| crystal | symmetry | functional | hole mass [m_e] |
|---|---|---|---|
| monoclinic LaGd₇Mo₁₂O₄₈ | Cm | ML-r²SCAN | 20.0 |